Surrogate-model predictions

- 4H-SiC, one Cl atom in place of a host C atom with Sc at a site normally held by Si as its nearest neighbour: ML-estimated HSE06 (remark: shallow levels aren't counted) transition level for -1/-2 relative to the VBM 3.11 eV